Surrogate-model predictions

- bixbyite scandia, vacancy-assisted diffusion of substitutional carbon on oxygen sites, 2- charge state: ML-predicted HSE06 migration barrier 3 eV
- bixbyite In2O3 [Ia-3], La on In's site next to P on O's site: ML-HSE06 (remark: shallow levels aren't counted) charge-state transition level (−/+) under the CBM 0.29 eV
- rutile (titania), fluorine–chromium complex (F_i–Cr_i): estimated HSE06 (remark: shallow levels aren't counted) charge-state transition level (0/+) under the CBM 1.01 eV
- wurtzite GaN [P63mc], Mn on Ga's site next to Mo on Ga's site: ML-HSE06 E_bind (Mn_Ga× + Mo_Ga••• ⇌ (Mn_Ga-Mo_Ga)•••, positive if bound) 0.22 eV
- SnO2 [P42/mnm], W migration by the interstitial mechanism, rutile, charge +2: ML-r2SCAN migration barrier 1.38 eV
- wurtzite aluminum nitride, Bi_i migration, 3+ charge state: ML-predicted HSE06 migration barrier 1.83 eV
- tetragonal STO [I4/mcm], molybdenum–fluorine complex (MoSr–FO): ML-predicted HSE06 (remark: shallow levels aren't counted) charge-state transition level (0/+) referenced to the VBM 3.26 eV
- MgO [Fm-3m], Ti on Mg's site next to interstitial N: ML-estimated HSE06 E_bind (Ti_Mg• + N_i× ⇌ (Ti_Mg-N_i)•, positive if bound) 1.84 eV
- alpha-quartz silicon dioxide, tin–phosphorus complex (SnSi–PO): ML-HSE06 E_bind (P_O× + Sn_Si× ⇌ (P_O-Sn_Si)×, positive if bound) 1.01 eV
- zircon-type ZrSiO4, Hf_i migration, 4+ charge state: ML-r2SCAN migration barrier 1.13 eV
- wurtzite beryllia [P63mc], chlorine–sulfur complex (Cl_i–S_O): ML-HSE06 E_bind (S_O× + Cl_i′ ⇌ (S_O-Cl_i)′, positive if bound) 0.94 eV
- orthorhombic yttrium trifluoride, Cr_i migration, 2+ charge state: ML-estimated HSE06 migration barrier 1.57 eV
- 4H-silicon carbide, vacancy-assisted diffusion of substitutional manganese on carbon sites, 3- charge state: ML-predicted r2SCAN migration barrier 4.19 eV
- sinoite (disilicon dinitride oxide), tellurium–carbon complex (TeN–CSi): ML-predicted HSE06 E_bind (neutral defects, positive if bound) 2.54 eV
- diamond-cubic germanium, Nb_i migration, 3+ charge state: ML-predicted HSE06 migration barrier 1.34 eV
- theta-Al2O3 [C2/m], F on O's site next to La on Al's site: ML-estimated HSE06 (remark: shallow levels aren't counted) charge-state transition level (2−/−) referenced to the VBM 6.56 eV